Neural-network predictions for possibly hypothetical materials

Calculations on K2BaZn3F12 [P31c] with ML-HSE06 hybrid DFT yield an estimated bandgap of 0.04 eV.
With ML-HSE06 hybrid DFT, we obtain for LaZrO₂N [Pnma, orthorhombic] an estimated bandgap of 2.75 eV.